Machine-learning estimates, not calculations

ML-r2SCAN+rVV10 predicts that Cmcm TiSi2(010) on I222 Ag2BaSnS4(001) (remark: this method failed a lab check: work of separation) has a work of separation of 1.71 J/m².